These calculated values have been blurred a little, so none is exact

| formula | symmetry | system | method | remark | result |
|---|---|---|---|---|---|
| monoclinic ZrO2 | - | Ge_Zr-Sr_Zr complex | approximate HSE06 | the host may rearrange around Ge_Zr–Sr_Zr(+1); a lower state of Ge_Zr–Sr_Zr(+1) may be missing; the host may rearrange around Sr_Zr(0) | complex binding energy for total charge +1 0.84 eV |
| hafnon (HfSiO4) | - | boron on the silicon site paired with boron replacing a silicon atom | approximate HSE06 | the host may rearrange around B_Si–B_Si(+1); a lower state of B_Si–B_Si(+1) may be missing | energy of the +1/-2 transition above the valence band top 2.07 eV |
| Y2O3 | Ia-3 | In atom at an interstitial site, q = +1, bixbyite | approximate r2SCAN | - | hopping barrier for long-range diffusion (in all three dimensions) 1.5 eV |
| 4H-SiC | - | nearest-neighbour pair of C on the Si sublattice and a single Si atom replacing C | approximate HSE06 | - | binding energy with the Fermi level at mid-gap 2.33 eV |
| zinc-blende AlAs | - | Si on Al's site next to a vacancy of Al | approximate HSE06 | Si_Al–v_Al can rearrange into a lower defect | transition level for 0/-1 relative to the VBM 1.14 eV |
| bixbyite In2O3 | - | interstitial F next to interstitial F | approximate HSE06 | F_i–F_i(0) can rearrange into a lower defect; F_i–F_i can rearrange into a lower defect | transition level above valence band (0/-1) 1.09 eV |
| h-BN | - | nearest-neighbor pair of a H_i interstitial and Si substituting for B | approximate HSE06 | - | neutral complex dissociation energy 3.46 eV |
| monoclinic HfO2 | - | F on O's site next to In on Hf's site | approximate HSE06 | - | defect-pair binding energy for F_O(+1) + In_Hf(-1) → F_O–In_Hf(0) 0.27 eV |
| diamond-cubic Ge | Fd-3m | As_Ge-S_Ge complex | approximate HSE06 | - | charge-conserving binding energy for As_Ge(+1) + S_Ge(0) → As_Ge–S_Ge(+1) 1.01 eV |
| α-Al2O3 | - | Ge_Al-La_Al pair | approximate HSE06 | - | charge transition level (+1/-1) below the conduction band minimum 2.7 eV |
| crystalline InGaZnO4, with Ga and Zn ordered in rows | - | Sn on Ga's site next to a vacancy of Zn | approximate HSE06 | - | binding energy (positive if they attract) (Sn_Ga(+1) + v_Zn(-2) → Sn_Ga–v_Zn(-1)) 1.15 eV |
| α-quartz SiO2 | - | B in place of one Si atom paired with Hf substituting for Si | approximate HSE06 | - | 0/-1 level, VBM-referenced 2.1 eV |
| zinc-blende GaAs | - | As on Ga's site next to Cu on Ga's site | approximate HSE06 | - | 0/-1 ionization level above the VBM 1.2 eV |
| argutite (GeO2) | - | Sb_Ge-Si_Ge complex | approximate HSE06 | - | neutral complex dissociation energy 0.2 eV |
| wurtzite GaN | - | complex of tin on the gallium site and a vacant gallium site | approximate HSE06 | - | charge transition level (+1/0) below the conduction band minimum 1.77 eV |
| diamond | - | nearest-neighbour configuration of a single N atom replacing C and one C atom in an interstitial position | approximate HSE06 | - | binding energy (positive if they attract) (Fermi level at the conduction band's bottom) 4.73 eV |